Estimated by a model fitted to DFT

Q: What does surrogate r²SCAN+rVV10 give for I41/amd MoB(001) on Cmcm TiSi2(010)?
A: The ideal work of separation (W_sep) is 4.1 J m⁻².

Task: estimate the surrogate r²SCAN+rVV10 result for tantalum diantimonide (20-1) deposited on neodymium diselenide (100) (remark: this method failed a lab check: work of separation).
Answer: ideal work of separation (W_sep) 0.6 J m⁻²

Task: estimate the surrogate r²SCAN+rVV10 result for copper zinc silicon sulfide (010) deposited on CsCuO(110).
Answer: ideal work of separation (W_sep) 0.3 J m⁻²

Task: estimate the surrogate r²SCAN+rVV10 result for TiAlN2(110) [rock salt (100)] deposited on thorium mononitride (100).
Answer: ideal work of separation (W_sep) 1.3 J m⁻²

Task: estimate the surrogate r²SCAN+rVV10 result for nickel fluoride (100) deposited on praseodymium nitride (100).
Answer: ideal work of separation (W_sep) 0.8 J m⁻²

Q: What does surrogate r²SCAN+rVV10 give for V3B2(110) deposited on tantalum diboride (0001)?
A: The ideal work of separation (W_sep) is 6.3 J m⁻².

Q: What does surrogate r²SCAN+rVV10 give for P4/nmm Ta2Se(001) on I4/mmm Rb2CaH4(001) (remark: this method failed a lab check: work of separation)?
A: The ideal work of separation (W_sep) is 0.2 J m⁻².

Task: estimate the surrogate r²SCAN+rVV10 result for molybdenum monocarbide (11-20) deposited on Nb2AlC(0001).
Answer: ideal work of separation (W_sep) 5.2 J m⁻²

Task: estimate the surrogate r²SCAN+rVV10 result for ZrRh3(111) deposited on chromium tribromide (0001) (remark: this method failed a lab check: work of separation).
Answer: ideal work of separation (W_sep) 0.7 J m⁻²

Task: estimate the surrogate r²SCAN+rVV10 result for Pb(001) on Al-ended V2AlC(0001) (211 MAX structure) (remark: this method has passed no lab check, and failed one on pairs that react).
Answer: separation work 1.4 J m⁻²

Task: estimate the surrogate r²SCAN+rVV10 result for sodium phosphide (0001) deposited on actinium oxide (0001).
Answer: ideal work of separation (W_sep) 0.5 J m⁻²

Q: What does surrogate r²SCAN+rVV10 give for zirconium ditelluride (0001) deposited on silver selenate (001) (remark: this method failed a lab check: work of separation)?
A: The ideal work of separation (W_sep) is 0.4 J m⁻².